crystal & functional & shortest distance across [Å] \\
\hline
4H-CdBr2 (0001) [4H polytype] on orthorhombic Ag2GeO3 (011) & ML-r²SCAN+rVV10 & 2.79 \\
cubic Rb2Te (111) on tetragonal ZnGeAs2 (100), coincidence cell 2 & ML-r²SCAN+rVV10 & 2.71 \\
hexagonal Dy (0001) on monoclinic Ga2O3 (100) & ML-r²SCAN+rVV10 & 2.23 \\
rutile IrO2 (110) on hexagonal AuSn (0001) & ML-r²SCAN+rVV10 & 2.08 \\
Pm-3m ErMg(100) on Fm-3m CrN(100) & ML-r²SCAN+rVV10 & 2.22 \\
cubic MgSe2 (110) on cubic ZnGa2O4 (110) & ML-r²SCAN+rVV10 & 1.95 \\
hexagonal TaSi2 (10-11) on orthorhombic InPO4 (011) & ML-r²SCAN+rVV10 & 1.68 \\
monoclinic CuAl (11-2) on tetragonal AlInP2 (001) [zincblende (100)] & ML-r²SCAN+rVV10 & 2.31 \\
hexagonal Be (10-10) on cubic InP (110) & ML-r²SCAN+rVV10 & 2.13 \\
Fm-3m LiH(100) on P63/mmc Ti2AlN(0001) & ML-r²SCAN+rVV10 & 1.91 \\
tetragonal SrWO4 (112) on cubic PbTe (111) & ML-r²SCAN+rVV10 & 2.61 \\
fcc Ag (111) on D022 NbGa3 (001) & ML-r²SCAN+rVV10 & 2.66 \\
rock-salt LiH (100) on tetragonal TaO2 (100) & ML-r²SCAN+rVV10 & 1.80 \\
orthorhombic BaZnF4 (110) on hexagonal MgTe (10-10) & ML-r²SCAN+rVV10 & 1.89 \\
orthorhombic NiSi (001) on rhombohedral LaCuO2 (01-12) & ML-r²SCAN+rVV10 & 1.66 \\
monoclinic AlGa3N4 (010) [wurtzite (11-20)] on orthorhombic NiSi (001) & ML-r²SCAN+rVV10 & 1.75 \\
scheelite CaWO4 (001) on tetragonal Co2B (101) & ML-r²SCAN+rVV10 & 1.92 \\
WC-type ZrTe (10-11) on rock-salt ThP (100) & ML-r²SCAN+rVV10 & 2.58 \\
hexagonal NiAs (10-10) on rhombohedral NaNO3 (10-11) & ML-r²SCAN+rVV10 & 2.74 \\
rhombohedral Sb (01-15) on antiperovskite Ti3InN (110) & ML-r²SCAN+rVV10 & 2.70 \\
P4/nmm PrOI(001) on Pa-3 PtAs2(100) & ML-r²SCAN+rVV10 & 3.44 \\
hexagonal Pr (0001) on cubic ScS (100) & ML-r²SCAN+rVV10 & 2.87 \\
AlB2-type YSi2 (10-10) on rhombohedral Ba2NF (10-14) & ML-r²SCAN+rVV10 & 1.71 \\
hexagonal BeO (11-20) on cubic KBr (100) & ML-r²SCAN+rVV10 & 2.68 \\
P-6m2 WC(10-10) on C2/c ZrMo2O8(20-1) & ML-r²SCAN+rVV10 & 1.48 \\
hexagonal MoSe2 (0001) on hexagonal MoTe2 (0001), coincidence cell 2 & ML-r²SCAN+rVV10 & 3.69 \\
tetragonal MnF2 (100) on orthorhombic InGaN2 (110) [wurtzite (10-10)] & ML-r²SCAN+rVV10 & 1.98 \\
F-43m CdTe(110) on Fm-3m Rb2O(111), fit 2 & ML-r²SCAN+rVV10 & 3.56 \\
β-Mo2N (001) on cubic BaS (100) & ML-r²SCAN+rVV10 & 2.63 \\
Cmcm TaB(010) on I4/mcm KInTe2(110) & ML-r²SCAN+rVV10 & 2.73 \\
P-6m2 ZrTe(10-11) on R-3 ZnSnF6(01-12) & ML-r²SCAN+rVV10 & 2.01 \\
C15 LuIr2 (111) on α-Pt2Si (101) & ML-r²SCAN+rVV10 & 2.47 \\